At the ML-r²SCAN+rVV10 with HSE06 band edges level, the orthorhombic CrB(010)/InSe(0001) [P63/mmc] interface (remark: this method failed a lab check) shows an n-type Schottky barrier of 0.42 eV.
According to ML-r²SCAN+rVV10 with HSE06 band edges, Pm-3m FeCo(110) on P-3m1 HfS2(0001) (remark: this method failed a lab check) has an n-type Schottky barrier of 0.28 eV.
At the ML-r²SCAN+rVV10 with HSE06 band edges level, the trigonal Co2AlSi2(0001)/rhombohedral Ga3PO7(11-20) interface (remark: this method failed a lab check) shows an n-type Schottky barrier of 1.29 eV.
According to ML-r²SCAN+rVV10 with HSE06 band edges, the cubic Co2FeAl(111)/tetragonal KAlF4(001) interface (remark: this method failed a lab check) has an n-type Schottky barrier of 3.24 eV.
According to ML-r²SCAN+rVV10 with HSE06 band edges, the hexagonal HfB2(10-11)/rhombohedral BiFeO3(11-20) interface (remark: this method failed a lab check) has an n-type Schottky barrier of 1.15 eV.
According to ML-r²SCAN+rVV10 with HSE06 band edges, the orthorhombic ZrSi2(001)/orthorhombic ZrO2(110) interface, lattice match 3 (remark: this method failed a lab check) has an n-type Schottky barrier of 1.38 eV.
At the ML-r²SCAN+rVV10 with HSE06 band edges level, the cubic Au(100)/cubic RbBr(100) interface (remark: this method failed a lab check) shows an n-type Schottky barrier of 2.68 eV.
At the ML-r²SCAN+rVV10 with HSE06 band edges level, the rhombohedral HgIn(01-12)/cubic RbCaF3(100) interface (remark: this method failed a lab check) shows an n-type Schottky barrier of 3.22 eV.
At the ML-r²SCAN+rVV10 with HSE06 band edges level, P63/mmc Co(0001) on F-43m InP(100), fit 2 (remark: this method failed a lab check) shows an n-type Schottky barrier of 0.60 eV.
At the ML-r²SCAN+rVV10 with HSE06 band edges level, the tetragonal Nb5Te4(110)/rhombohedral InF3(01-12) interface (remark: this method failed a lab check) shows an n-type Schottky barrier of 0.35 eV.
According to ML-r²SCAN+rVV10 with HSE06 band edges, the cubic Pt(111)/tetragonal Si3Ge(110) [diamond structure (100)] interface (remark: this method failed a lab check) has an n-type Schottky barrier of 0.49 eV.
According to ML-r²SCAN+rVV10 with HSE06 band edges, the cubic Ir(100)/tetragonal Cu2CdGeSe4(103) interface (remark: this method failed a lab check) has an n-type Schottky barrier of 0.19 eV.
At the ML-r²SCAN+rVV10 with HSE06 band edges level, the cubic PrHg(110)/HfO2(010) [Pbca] interface (remark: this method failed a lab check; 4f levels left out) shows an n-type Schottky barrier of 1.18 eV.
According to ML-r²SCAN+rVV10 with HSE06 band edges, the orthorhombic TiGe2(111)/orthorhombic CaSO4(010) interface (remark: this method failed a lab check) has an n-type Schottky barrier of 4.06 eV.
At the ML-r²SCAN+rVV10 with HSE06 band edges level, Pm-3m ScPd3(110) on F-43m AlP(100), fit 2 (remark: this method failed a lab check) shows an n-type Schottky barrier of 0.93 eV.
According to ML-r²SCAN+rVV10 with HSE06 band edges, P63/mmc Ru(0001) on F-43m BN(110) (remark: this method failed a lab check) has an n-type Schottky barrier of 3.12 eV.
According to ML-r²SCAN+rVV10 with HSE06 band edges, C2/m NbTe2(10-1) on P21/c Ca3WO6(010) (remark: this method failed a lab check) has an n-type Schottky barrier of 1.07 eV.
At the ML-r²SCAN+rVV10 with HSE06 band edges level, the tetragonal ZrH2(112)/hexagonal SrIn2P2(0001) interface (remark: this method failed a lab check) shows an n-type Schottky barrier of 0.81 eV.
According to ML-r²SCAN+rVV10 with HSE06 band edges, P-6m2 NbN(10-10) on P213 RuSi(100) (remark: this method failed a lab check) has an n-type Schottky barrier of 0.41 eV.
At the ML-r²SCAN+rVV10 with HSE06 band edges level, the hexagonal Pt2B(0001)/hexagonal LiNbO2(0001) interface (remark: this method failed a lab check) shows an n-type Schottky barrier of 2.25 eV.
At the ML-r²SCAN+rVV10 with HSE06 band edges level, the cubic Nb3Ge(111)/rhombohedral KPrTe2(10-14) interface (remark: this method failed a lab check; 4f levels left out) shows an n-type Schottky barrier of 0.32 eV.
At the ML-r²SCAN+rVV10 with HSE06 band edges level, the cubic CoSi(100)/monoclinic La2SiO5(010) interface, lattice match 2 (remark: this method failed a lab check) shows an n-type Schottky barrier of 2.50 eV.
At the ML-r²SCAN+rVV10 with HSE06 band edges level, the trigonal TiTe2(0001)/monoclinic ScTaO4(010) interface (remark: this method failed a lab check) shows an n-type Schottky barrier of 2.90 eV.
At the ML-r²SCAN+rVV10 with HSE06 band edges level, the orthorhombic TaB(010)/monoclinic NdB3O6(10-1) interface (remark: this method failed a lab check; 4f levels left out) shows an n-type Schottky barrier of 2.81 eV.
According to ML-r²SCAN+rVV10 with HSE06 band edges, the cubic Co2MnSi(110)/tetragonal InGaP2(112) [zincblende (110)] interface, lattice match 2 (remark: this method failed a lab check) has an n-type Schottky barrier of 0.50 eV.
According to ML-r²SCAN+rVV10 with HSE06 band edges, the rhombohedral Sb(0001)/rhombohedral IrF3(0001) interface (remark: this method failed a lab check) has an n-type Schottky barrier of 1.96 eV.
According to ML-r²SCAN+rVV10 with HSE06 band edges, the cubic Na(100)/orthorhombic Zr3N4(100) interface (remark: this method failed a lab check) has an n-type Schottky barrier of 0.10 eV.
At the ML-r²SCAN+rVV10 with HSE06 band edges level, the orthorhombic ZrPtGe(001)/orthorhombic SiB3(110) interface (remark: this method failed a lab check) shows an n-type Schottky barrier of 0.88 eV.
According to ML-r²SCAN+rVV10 with HSE06 band edges, the W(110) [Im-3m]/cubic NaF(100) interface, lattice match 2 (remark: this method failed a lab check) has an n-type Schottky barrier of 3.20 eV.
According to ML-r²SCAN+rVV10 with HSE06 band edges, the hexagonal MoP(10-10)/tetragonal Zr3GeO8(001) interface (remark: this method failed a lab check) has an n-type Schottky barrier of 1.59 eV.
At the ML-r²SCAN+rVV10 with HSE06 band edges level, the cubic Rh(111)/orthorhombic SiB3(110) interface (remark: this method failed a lab check) shows an n-type Schottky barrier of 1.01 eV.
According to ML-r²SCAN+rVV10 with HSE06 band edges, the orthorhombic Ru4Si3(010)/cubic CaF2(111) interface (remark: this method failed a lab check) has an n-type Schottky barrier of 3.54 eV.